Estimates, from a fitted model

Columns: ML-estimated elastic constant C12 [GPa]; ML-estimated average volume per atom [Å³ per atom]; ML-estimated hardness [GPa]
MgEr2.54Pt0.46 | 39.7, 26, 2.43
Fe₃Si₀.₀₂C₀.₉₈ | 130, 9.7, 10.4
CsZnF3 | 34.0, 17.1, 1.90
R3̄m NaPrO₂ | 63, 15.3, 4.64
TiB₁.₃₇₉O₀.₅₉₁ | 124, 8.8, 20.9
WC₀.₉₀₂₄Si₀.₀₃₇₆ | 248, 10.6, 28.2
MgTa2Mn3O9 | 125, 11.5, 8.0
CrCoFe0.03Ni0.97 | 156, 11.4, 1.91